ML estimates for known or invented materials (not first-principles results):

Q: What does ML-r²SCAN+U give for VCa₂Ge₂O₈ (space group P4bm) (remark: without LO-TO splitting)?
A: The highest phonon wavenumber at q = 0 (without LO–TO splitting) is 937 cm-1.

Q: What does ML-r2SCAN meta-GGA give for Sr4Mg3BeSi3Ge (space group P21) (remark: without LO-TO splitting)?
A: The highest phonon wavenumber at q = 0 (without LO–TO splitting) is 437 cm-1.

Q: What does ML-r2SCAN meta-GGA give for BaBiO₄B (space group Pnma) (remark: without LO-TO splitting)?
A: The highest phonon wavenumber at q = 0 (without LO–TO splitting) is 1338 cm-1.

Q: What does ML-r2SCAN meta-GGA give for AlCoZnO₄ (space group Cmcm) (remark: without LO-TO splitting)?
A: The highest phonon wavenumber at q = 0 (without LO–TO splitting) is 790 cm-1.

Q: What does ML-HSEsol give for Al₃BeSb₃S (space group Pmn2₁) (remark: without LO-TO splitting)?
A: The highest phonon wavenumber at q = 0 (without LO–TO splitting) is 521 cm-1.

Task: estimate the ML-HSE06 hybrid DFT result for In2SiO5 (space group Pnnm) (remark: without LO-TO splitting).
Answer: highest phonon wavenumber at q = 0 (without LO–TO splitting) 1017 cm-1

Task: estimate the ML-r2SCAN meta-GGA result for TaRbTeO₆ (space group P4₁22) (remark: without LO-TO splitting).
Answer: highest phonon wavenumber at q = 0 (without LO–TO splitting) 908 cm-1

Task: estimate the ML-r²SCAN+U result for AlAcO₃ (space group P-1) (remark: without LO-TO splitting).
Answer: highest phonon wavenumber at q = 0 (without LO–TO splitting) 846 cm-1

Q: What does ML-r²SCAN+U give for Ru₄FeMgO₁₀ (space group Amm2) (remark: without LO-TO splitting)?
A: The highest phonon wavenumber at q = 0 (without LO–TO splitting) is 703 cm-1.

Q: What does ML-r2SCAN meta-GGA give for MoV₁₂O₃₃ (space group C2) (remark: without LO-TO splitting)?
A: The highest phonon wavenumber at q = 0 (without LO–TO splitting) is 1110 cm-1.

Task: estimate the ML-r²SCAN+rVV10 result for MoTeSe (space group I4₁/a) (remark: without LO-TO splitting).
Answer: highest phonon wavenumber at q = 0 (without LO–TO splitting) 315 cm-1

Task: estimate the ML-r2SCAN meta-GGA result for Al2CrO4 (space group I-4) (remark: without LO-TO splitting).
Answer: highest phonon wavenumber at q = 0 (without LO–TO splitting) 862 cm-1

Task: estimate the ML-r2SCAN meta-GGA result for Au₃Pt₃CuZn₅ (space group F-43m) (remark: without LO-TO splitting).
Answer: highest phonon wavenumber at q = 0 (without LO–TO splitting) 203 cm-1

Task: estimate the ML-r2SCAN meta-GGA result for ScAl9N10 (space group P3m1) (remark: without LO-TO splitting).
Answer: highest phonon wavenumber at q = 0 (without LO–TO splitting) 823 cm-1

Q: What does ML-r2SCAN meta-GGA give for ordered KGa₀.₅Al₀.₅O₂ (space group Pbca) (remark: without LO-TO splitting)?
A: The highest phonon wavenumber at q = 0 (without LO–TO splitting) is 897 cm-1.

Q: What does ML-PBEsol+U give for Pd₂La₃AcO₈ (space group P-1) (remark: without LO-TO splitting)?
A: The highest phonon wavenumber at q = 0 (without LO–TO splitting) is 593 cm-1.